A fitted model's guesses for real and hypothetical materials:

We ran ML-r2SCAN+rVV10 on amorphous In53Zn29Sn18 oxide (remark: a learned potential made the glass) and found that its density is 6.6 g/cm³.

We ran ML-r2SCAN+rVV10 on amorphous Y51Si49 oxynitride with 95% N (remark: a learned potential made the glass) and found that its density is 4.3 g/cm³.

We ran ML-r2SCAN+rVV10 on melt-quenched amorphous ZrSrScON (30.9 at.% Zr, 11.9 at.% Sr, 1.3 at.% Sc, 16.2 at.% O and 39.7 at.% N) (remark: a learned potential made the glass) and found that its density is 5.1 g/cm³.

We ran ML-r2SCAN+rVV10 on melt-quenched amorphous Si-P-B-O (cation ratio Si:P:B = 80:13:7) (remark: a learned potential made the glass) and found that its density is 2.2 g/cm³.

When amorphous Ga60Te40 is calculated with ML-r2SCAN+rVV10 (remark: a learned potential made the glass), the density is 5.5 g/cm³.

When a-Fe-Nb (22 at.% Nb, balance Fe) is calculated with ML-r²SCAN (remark: a learned potential made the glass), the density is 8.0 g/cm³.

When amorphous Ni52Ti17Ta15N16 is calculated with ML-r²SCAN (remark: a learned potential made the glass), the density is 9.5 g/cm³.

When melt-quenched amorphous silicon gallium tungsten tin oxide (Si0.42Ga0.25W0.22Sn0.11O2.095) is calculated with ML-r2SCAN+rVV10 (remark: a learned potential made the glass), the density is 4.1 g/cm³.

We ran ML-r²SCAN on a-W-P-Si-Mo (11 at.% P, 6 at.% Si and 5 at.% Mo, balance W) (remark: a learned potential made the glass) and found that its density is 16.2 g/cm³.

We ran ML-r2SCAN+rVV10 on amorphous Zn62Si19W19 oxide (remark: a learned potential made the glass) and found that its density is 5.3 g/cm³.

When melt-quenched amorphous niobium tin zirconium oxide (Nb0.65Sn0.26Zr0.09O2.325) is calculated with ML-r2SCAN+rVV10 (remark: a learned potential made the glass), the density is 4.9 g/cm³.

We ran ML-r2SCAN+rVV10 on melt-quenched amorphous silicon calcium phosphorus oxide (Si0.72Ca0.16P0.12O1.9) (remark: a learned potential made the glass) and found that its density is 2.4 g/cm³.